In place of calculations or measurements, all entries below give a machine-learned model's estimate of what the named method would yield. Some random noise has been added.

The ML-estimated r2SCAN data give the interface segregation energy (referenced to the dopant inside the semiconductor, negative if the best interface site attracts it) for In on a host lattice site at the interface of SiGe(001) with an overlayer of amorphous SiO1.22N0.52 (remark: an idealized interface; a learned potential made the glass) as about -0.41 eV.
For a system consisting of N<sub>i</sub>-Zr<sub>i</sub> in Si, the ML-estimated HSE06 E<sub>b</sub> (positive if bound) for neutral defects is 2.2 eV.
Going by ML-estimated HSE06, the binding energy (positive if they attract) (between neutral defects) for an interstitial Pt atom neighboring a C-on-Ge substitution in tetragonal GeO2 should be 3.79 eV.
For the Sn(100)-on-Si-ended Ti3SiC2(0001) interface carrying Cl at 0.90 monolayer coverage (remark: not checked against measurements), ML-estimated r2SCAN gives the film-substrate work of separation (including relaxation, with the impurity remaining on the surface where it is more stable) as about 0.00 J m-2.
In the case of the C_Ti–Y_Ti complex in rutile titanium dioxide (P42/mnm, no. 136), the binding energy (positive if they attract) (between neutral defects) from ML-estimated HSE06 is about 0.5 eV.
We consider a film of K(110) on B-ended Ta2B(001) with N at a dose of 1.0e15 cm^-2 at the interface (remark: this method has passed no lab check, and failed one on pairs that react), for which the ML-estimated r2SCAN+rVV10 relaxed work of separation is about 1.86 J m-2.
For the interfacial segregation energy of interstitial B at an interface site in the Na/SiGe(001) stack (remark: an idealized interface), ML-estimated r2SCAN yields -3.11 eV.
The entry for an interstitial Na atom at the interface that Ge(001) forms with amorphous Al2Si2O7 (remark: an idealized interface; a learned potential made the glass) records the ML-estimated r2SCAN segregation energy (energy change on moving the dopant from inside the semiconductor to its most stable interface site) as -4.59 eV.
If ML-estimated r2SCAN is used for an interface between Pt2Si and Si(111) containing a substitutional N atom (remark: an idealized interface), the resulting segregation energy (energy change on moving the dopant from inside the semiconductor to its most stable interface site) is 0.5 eV.
At the ML-estimated r2SCAN level, the film-substrate work of separation (including relaxation, with the impurity remaining on the surface where it is more stable) for In(101) bonded to C-ended W2C(110) with 8.8 atoms/nm² of F in between (remark: not checked against measurements) is 0.68 J m-2.
Note that the ML-estimated HSE06 pair binding energy (positive if bound) for neutral pair from neutral constituents for the Sb_B–Hf_i pair in cubic boron arsenide (F-43m) is -1.0 eV.
